Machine-learning estimates for known or invented materials.

Al4In10Ga6Te3S2 (P-6) / ML-r²SCAN / Im ε_inter at ħω = 2 eV: 31
monoclinic PdGeSe3 (No. 12) / ML-r²SCAN+rVV10 shifted to the HSE06 gap / ideal solar conversion efficiency of a 0.5 micron thick PV cell without phonon-assisted absorption: 19 %